Within ML-r2SCAN+rVV10, Ge (111) covered by ThIr₅ (0001) (remark: this method failed a lab check) is found to have a work of separation of 3.67 J/m². amorphous aluminum silicon scandium oxide (Si/(Al+Si+Sc) = 0.39, Sc/(Al+Si+Sc) = 0.21) was studied in ML-HSE06 (remark: a learned potential made the glass), where its predicted gap with tail states equals 5.57 eV. Within ML-r2SCAN+rVV10, PdTeBr₂ (P1̄) is found to have a formation energy of -0.41 eV/atom. A (0001)-oriented surface of Cs₆Se₂S (P3̄) was studied in ML-r2SCAN+rVV10, where its surface energy equals 0.21 J/m2.